Estimated by a model fitted to DFT

crystal & functional & remark & interfacial work of separation [J/m²] \\
\hline
SrS$_2$(112) (I4/mcm) with a Nb$_3$S$_4$(10$\bar{1}$0) (P6$_3$/m) overlayer & estimated r2SCAN+rVV10 & this method failed a lab check: work of separation & 1.32 \\
Ti$_5$Si$_3$(10$\bar{1}$0) (P6$_3$/mcm) with an AlTi$_4$N$_3$(0001) (P6$_3$/mmc) overlayer & estimated r2SCAN+rVV10 & - & 4.68 \\
NbSi$_2$(10$\bar{1}$1) (P6$_2$22) with a PdHg(101) (P4/mmm) overlayer & estimated r2SCAN+rVV10 & - & 2.61 \\
KLuS$_2$(10$\bar{1}$1) (R$\bar{3}$m) with a Pd$_3$Te$_2$(010) (Cmcm) overlayer & estimated r2SCAN+rVV10 & this method failed a lab check: work of separation & 0.84 \\
Rh(001)/TaN(110) (rock salt structure) interface & estimated r2SCAN+rVV10 & this method has passed no lab check, and failed one on pairs that react & 5.23 \\
ZrSi$_2$(010) (Cmcm) with a NiSb$_2$(010) (Pnnm) overlayer & estimated r2SCAN+rVV10 & - & 2.14 \\
GaAs(100) (F$\bar{4}$3m) with a Ni$_3$S$_2$(10$\bar{1}$1) (R32) overlayer & estimated r2SCAN+rVV10 & this method failed a lab check: work of separation & 1.28 \\
Bi$_2$O$_2$Te(112) (I4/mmm) with a Pt(100) (Fm$\bar{3}$m) overlayer & estimated r2SCAN+rVV10 & this method failed a lab check: work of separation & 2.24 \\